Task: estimate the ML-r2SCAN+rVV10 result for a neutral vacant La site in LaSmSiO5 (P2_1/c) (La-rich growth conditions).
Answer: defect formation enthalpy ΔH_f 14.33 eV

Q: What does ML-r2SCANh give for Y2LuInO6 (P2_12_12_1)?
A: The high-frequency dielectric constant is 3.85.

Q: What does ML-r2SCAN+rVV10 give for the (0001) surface plane of jacutingaite (HgPt2Se3)?
A: The γ_surf is 0.39 J/m^2.

Task: estimate the ML-DFT (r2SCAN) result for the (01-12) surface plane of KCr2Se3 (R32).
Answer: γ_surf 0.42 J/m^2

Task: estimate the ML-r2SCAN+rVV10 result for amorphous tin-tellurium (43 at.% Sn and 57 at.% Te) (remark: a learned potential made the glass).
Answer: formation energy per atom -0.09 eV atom⁻¹

Q: What does ML-hybrid DFT (HSE06) give for the (011) surface plane of Mn6Sb2TeSe6S2 (P-1) (from the bulk band edges)?
A: The IP is 5.50 eV.

Q: What does ML-r2SCAN+rVV10 give for bilayer CrAgTi2Te6 (remark: this method failed a lab check)?
A: The work of separation W_sep is 0.344 J/m^2.

Task: estimate the ML-PBE0 result for an As-on-O substitution in SiO2 (P4_2/mnm) (remark: further charges may be stable).
Answer: (0/−) CTL above the VBM 4.68 eV

Q: What does ML-DFT (r2SCAN) give for the (20-21) surface plane of SrRu2Al9 (P6/mmm)?
A: The work function is 3.99 eV.

Task: estimate the ML-r2SCAN+rVV10 result for Cs3CdCo3AgCl12 (P-1).
Answer: effective mass of electrons 16.4 m0

Q: What does ML-DFT (r2SCAN) give for CsBeVS3 (P6_3/mmc)?
A: The effective mass of electrons is 2.20 m0.

Task: estimate the ML-r2SCAN+rVV10 result for Ac3Au3Sb4 (I-43d).
Answer: shear modulus of elasticity 39.5 GPa